Estimates for ideal, clean interfaces

## P-3m1 BaMg2As2(10-11) on Fm-3m Xe(100)
ML-r²SCAN+rVV10 results
work per unit area to separate the interface into two free surfaces: 0.2 J/m^2

## Pmn21 Cu2CdSiS4(110) on I4/mcm RbN3(101)
ML-r²SCAN+rVV10 results
work per unit area to separate the interface into two free surfaces: 0.6 J/m^2

## Fm-3m Cu(100) on Fm-3m Fe3Al(100)
ML-r²SCAN+rVV10 results
work per unit area to separate the interface into two free surfaces: 3.1 J/m^2

## Fm-3m SnTe (111) with a Pmn2_1 Ag3AsS4 (010) overlayer
ML-r²SCAN+rVV10 results
work per unit area to separate the interface into two free surfaces: 0.4 J/m^2